# Output of a DFT surrogate for materials that may not exist (not calculations)

Within ML-HSE, triclinic Ca₂MgMoO₆ in P1̄ is found to have a high-frequency relative permittivity of 4.15. orthorhombic Gd₂TiO₅ was studied in ML-r2SCANh, where its high-frequency relative permittivity equals 4.03. orthorhombic V₅Cu₄B₆F₄₀ in Pmm2 was studied in ML-r2SCAN+U and HSE06, where its high-frequency relative permittivity equals 2.38. triclinic Mn₄Zn₆Te₅S₅ in P1 was studied in ML-r2SCANh, where its high-frequency relative permittivity equals 6.21. KVO3 in Pm-3m was studied in ML-HSE, where its high-frequency relative permittivity equals 5.99. triclinic Mg₄GeP₄Pb₂ in P1 was studied in ML-r²SCAN, where its electronic dielectric permittivity ε_el (r2SCAN meta-GGA) equals 13.4. Within ML-HSE, triclinic Sr₂Ca₂SbPO in P1̄ is found to have a high-frequency relative permittivity of 6.67. Within ML-r2SCAN and r2SCAN+rVV10, hexagonal RbZnAs in P6₃/mmc is found to have a high-frequency relative permittivity of 8.2. orthorhombic zinc gallium selenide (ZnGa₂Se₄) in Ibam was studied in ML-HSE, where its high-frequency relative permittivity equals 6.46. Within ML-r²SCAN, GaO in Pnnm is found to have an electronic dielectric permittivity ε_el (r2SCAN meta-GGA) of 4.54. Within ML-HSE, Sr2Sb2O7 in Cmcm is found to have a high-frequency relative permittivity of 3.55. Within ML-HSE, cubic IrBiTe in P2₁3 is found to have a high-frequency relative permittivity of 20.9. Within ML-r²SCAN, La2O3 in Ia-3 is found to have a high-frequency relative permittivity of 4.00. Within ML-r2SCAN+U and HSE06, rhombohedral CaCoF₆ in R3̄ is found to have a high-frequency relative permittivity of 2.43. Within ML-r2SCAN+U and HSE06, orthorhombic Rb₃CoBr₅ in Pnma is found to have a high-frequency relative permittivity of 2.74. Within ML-HSE, orthorhombic La₁₆Ga₆O₃₃ in Cmcm is found to have a high-frequency relative permittivity of 3.86. triclinic Li₃AlInGaO₆ in P1̄ was studied in ML-HSE, where its high-frequency relative permittivity equals 3.29. orthorhombic MgMn₂CO₆ in Aea2 was studied in ML-r2SCAN+U and HSE06, where its high-frequency relative permittivity equals 3.71. orthorhombic CsSi₃As₃ in Pmn2₁ was studied in ML-r²SCAN, where its electronic dielectric permittivity ε_el (r2SCAN meta-GGA) equals 7.52. triclinic LiBiBr₄ in P1̄ was studied in ML-r²SCAN, where its high-frequency relative permittivity equals 4.42. Within ML-HSE, monoclinic VSeF₃ in P2₁/c is found to have a high-frequency relative permittivity of 3.98. Within ML-r²SCAN, Ba2LaSbO6 in P21 is found to have a high-frequency relative permittivity of 3.96. tetragonal BaMn₂Ge₃Bi₂O₁₂ in P4/mmm was studied in ML-HSE, where its high-frequency relative permittivity equals 4.08. Within ML-HSE, tetragonal Ca₃Ga₉FeN₁₀ in I4̄2d is found to have a high-frequency relative permittivity of 6.15. Within ML-HSE, monoclinic lithium yttrium polyphosphate (LiYP₄O₁₂) in C2/c is found to have a high-frequency relative permittivity of 2.52. Within ML-r²SCAN, GaTaO4 in Pbcn is found to have an electronic dielectric permittivity ε_el (r2SCAN meta-GGA) of 4.91. monoclinic RbTlCaO₃ in C2/c was studied in ML-r²SCAN, where its electronic dielectric permittivity ε_el (r2SCAN meta-GGA) equals 3.98. hexagonal La₃AuSiS₇ in P6₃ was studied in ML-HSE, where its high-frequency relative permittivity equals 6.43. rhombohedral RaNi₄O₈ in R3̄m was studied in ML-HSE, where its high-frequency relative permittivity equals 5.60. Within ML-r2SCAN+U and HSE06, orthorhombic Cu₂Cd₂O₅ in Fdd2 is found to have a high-frequency relative permittivity of 6.28. Within ML-r²SCAN, Cd2Te3Se8 in P41 is found to have a high-frequency relative permittivity of 11.2. orthorhombic nickel difluoride (NiF₂) in Pbcn was studied in ML-HSE, where its high-frequency relative permittivity equals 2.48.